Estimates for ideal, clean interfaces

Compound & Method & Separation work [J/m^2] \\
\hline
orthorhombic InS(100) on a tetragonal TmOI(001) substrate & ML-estimated r2SCAN+rVV10 & 0.2 \\
cubic PbS(111) on a trigonal SrZn2P2(0001) substrate & ML-estimated r2SCAN+rVV10 & 0.5 \\